# A fitted model's guesses for possibly hypothetical materials (not first-principles results)

Task: estimate the ML-r²SCAN result for orthorhombic KBiO2 [No. 57].
Answer: elastic constant (C33) 104 GPa

Q: What does ML-r²SCAN give for tetragonal Sr2MgHf3As4 [No. 115]?
A: The elastic constant (C33) is 105 GPa.

Q: What does ML-r²SCAN give for orthorhombic Ni3Mg3Au2 [No. 47]?
A: The elastic constant (C33) is 154 GPa.

Q: What does ML-r²SCAN give for trigonal Zr2Pt6Si [No. 164]?
A: The elastic constant (C33) is 306 GPa.

Q: What does ML-r²SCAN+U give for monoclinic ZnCd4O5 [No. 12]?
A: The elastic constant (C33) is 223 GPa.

Q: What does ML-r²SCAN give for Ca3Au2Bi [C2]?
A: The elastic constant (C33) is 70 GPa.

Task: estimate the ML-r²SCAN result for BaC8 [P6222].
Answer: elastic constant (C33) 143 GPa

Q: What does ML-r²SCAN give for monoclinic Zn2(PO4)F [No. 15]?
A: The elastic constant (C33) is 204 GPa.

Task: estimate the ML-r²SCAN result for tetragonal U2NiSb4 [No. 115].
Answer: elastic constant (C33) 119 GPa

Q: What does ML-r²SCAN give for tetragonal HfRh6Sb [No. 123]?
A: The elastic constant (C33) is 328 GPa.

Q: What does ML-r²SCAN+rVV10 give for Cu2HgSnTe4 [P2]?
A: The elastic constant (C33) is 77 GPa.

Task: estimate the ML-r²SCAN result for Zn5NbMo4 [P4/mmm].
Answer: elastic constant (C33) 236 GPa